orthorhombic Bi3FeBeO7 [Cmc21, #36], Bi interstitial migration, ion charge: 2, path: the easiest by ML-HSE06 on a learned potential's paths → migration energy 0.6 eV
tetragonal In2La5Sb [I4/mcm, #140] by ML-r2SCAN → bulk modulus B 44 GPa
amorphous Sr52B48 oxide by ML-r2SCAN+rVV10 (remark: a learned potential made the glass) → Young's modulus (Y) 53 GPa
Ba2Pd4PtGe3 [P-4m2] by ML-r2SCAN → enthalpy of formation -0.6 eV per atom
InAs/In0.6875Al0.3125As0.875Sb0.125, strained to Al0.9375Ga0.0625As0.375P0.625 (001) by ML-HSE06+SOC (remark: this method failed a lab check) → valence band offset of the first layer with respect to the second layer 0.0 eV
amorphous lanthanum silicon aluminum oxynitride (Si/(La+Si+Al) = 0.41, Al/(La+Si+Al) = 0.16, N/(N+O) = 0.28) by ML-r2SCAN (remark: a learned potential made the glass) → ΔE_form -2.8 eV per atom
AlNbO4 [C2/m] by ML-r2SCAN → hole eff. mass 4 mₑ
rhombohedral BiAl2Sb [R-3m, #166] by ML-r2SCAN+rVV10 → predicted Eg 0.0 eV
β-(In0.125Ga0.875)2O3/β-Al1.25In0.25Ga0.5O3, strained to β-Al0.5Ga1.5O3 (−201) by an ML model of a dielectric-dependent hybrid+SOC (remark: this method failed a lab check) → conduction band offset of the second layer with respect to the first layer 0.8 eV
monoclinic Ti2LiCl6(310) surface [C2/m, #12] by ML-r2SCAN+U → surface energy σ 0.2 J m-2
monoclinic ScBi2Se4Br [C2/m, #12] by ML-r2SCAN+rVV10 → hole eff. mass 0.6 mₑ
La2SiO5 (010) deposited on CaO (100) by ML-r2SCAN+rVV10 (remark: this method failed a lab check) → work per unit area to separate the interface into two free surfaces 0.8 J m-2
InGaAs2 (001)–SrSi interface by ML-r2SCAN with HSE06 band edges (remark: this method failed a lab check) → electron Schottky barrier -0.4 eV
CuTa2O6 [C2/c], at 300 K by ML-r2SCAN+U → isotopically pure κph 6 W/mK
HgMgTe (68.75% Hg)/MgSeTe (87.5% Te), strained to CdTe (110) by ML-HSE06+SOC (remark: this method failed a lab check) → conduction band offset of the second layer with respect to the first layer 1.4 eV
cubic Al2MnAg(100) surface [Fm-3m, #225] by ML-r2SCAN → work function Φ 4.1 eV